Machine-learning estimates, not calculations

crystal, functional, remark, W_sep [J/m2]
As(0001) (R-3m)/TeO2(110) (P4_12_12) interface, estimated r2SCAN+rVV10, this method failed a lab check: work of separation, 0.26
Ba2ZnO3(001) (C2/c)/NdN(100) (Fm-3m) interface, estimated r2SCAN+rVV10, -, 1.04
Fm-3m Al(111) on Im-3m Na(111), estimated r2SCAN+rVV10, -, 0.8
F-43m AlSb(110) on Fm-3m Mg2Ge(110), estimated r2SCAN+rVV10, -, 1.57
Pm-3m Ni3Si(111) on R-3m RbSmS2(0001), estimated r2SCAN+rVV10, this method failed a lab check: work of separation, 0.4
Fm-3m TiN(100) on P63/mmc SrIn2P2(0001), estimated r2SCAN+rVV10, this method failed a lab check: work of separation, 1.17
Ti6O(10-10) (P-31c)/NbBO4(110) (I4_1/amd) interface, estimated r2SCAN+rVV10, this method failed a lab check: work of separation, 3.49
BaAg5(11-21) (P6/mmm)/ErMg(110) (Pm-3m) interface, estimated r2SCAN+rVV10, -, 1.94
LaCu2(10-10) (P6/mmm)/AgAlTe2(110) (I-42d) interface, estimated r2SCAN+rVV10, this method failed a lab check: work of separation, 1.47
CoAsS(010) (Pca2_1)/Ba3GeO(010) (Pnma) interface, estimated r2SCAN+rVV10, -, 1.2
IrSi(101) (Pnma)/ScN(100) (Fm-3m) interface, estimated r2SCAN+rVV10, this method failed a lab check: work of separation, 2.12
Mo2N(101) (I4_1/amd)/Zr5Al3C(10-11) (P6_3/mcm) interface, estimated r2SCAN+rVV10, -, 4.86
YPt3(100) (Pm-3m)/MgGeP2(001) (I-42d) interface, estimated r2SCAN+rVV10, this method failed a lab check: work of separation, 3.68
Ag(111) on ZnTiO3(10−14) (ilmenite structure), estimated r2SCAN+rVV10, this method failed a lab check: a work of adhesion's change between two substrates, 0.79
V2C(111) (Pbcn)/LaZn5(11-21) (P6/mmm) interface, estimated r2SCAN+rVV10, -, 3
YbHg(111) (Pm-3m)/MgV2O6(001) (C2/m) interface, estimated r2SCAN+rVV10, this method failed a lab check: work of separation, 2.05